Properties predicted by machine learning for materials that may not exist (not simulated directly):

[ML-r²SCAN] Ba₄Ir₉O₂₇ in P3̄m1, trigonal, neutral V_{O}, under oxygen-rich conditions: formation energy = 1.06 eV
[ML-r²SCAN] Y₂PtSn in Fm3̄m, cubic, neutral V_{Y}, under yttrium-rich conditions: formation energy = 1.15 eV
[ML-r²SCAN] La3SbO7 in Cmcm, neutral La vacancy, La-rich: formation energy = 12.93 eV
[ML-r²SCAN] Ra₂Hf₇O₁₆ in R3̄, rhombohedral, neutral V_{Ra}, under radium-rich conditions: formation energy = 8.26 eV
[ML-r²SCAN] Sr₅Ca₂Mg₃Si₄Pt₂ in P3m1, trigonal, neutral V_{Pt}, under platinum-rich conditions: formation energy = 2.83 eV
[ML-r²SCAN] Ho3Fe11B4 in P6/mmm, neutral B vacancy, B-rich: formation energy = 2.10 eV
[ML-r²SCAN] Ho2Si2O7 in Pnma, neutral O vacancy, O-rich: formation energy = 6.03 eV
[ML-r²SCAN] Zn5AlN4 in I212121, neutral N vacancy, N-rich: formation energy = 0.72 eV
[ML-r²SCAN] RuIrO₃ in P1, triclinic, neutral V_{O}, under oxygen-rich conditions: formation energy = 3.44 eV
[ML-r2SCAN+U] Na₂GaNbF₈ in I4̄m2, tetragonal, neutral V_{Na}, under sodium-rich conditions: formation energy = 3.86 eV
[ML-r²SCAN] Zn₃AlSe₄ in I4̄2m, tetragonal, neutral V_{Zn}, under zinc-rich conditions: formation energy = 0.08 eV
[ML-r²SCAN] CaYV2O6 in Pc, neutral O vacancy, O-rich: formation energy = 5.45 eV
[ML-r²SCAN] Mg₂CoGe in Fm3̄m, cubic, neutral V_{Ge}, under germanium-rich conditions: formation energy = 0.58 eV
[ML-r²SCAN] LaPt₂ in Fd3̄m, cubic, neutral V_{La}, under lanthanum-rich conditions: formation energy = 2.10 eV
[ML-PBEsol] Ti₃ScN in Pm3̄m, cubic, neutral V_{N}, under nitrogen-rich conditions: formation energy = 4.59 eV
[ML-r²SCAN] SrRhCu in Imma, orthorhombic, neutral V_{Rh}, under rhodium-rich conditions: formation energy = 1.26 eV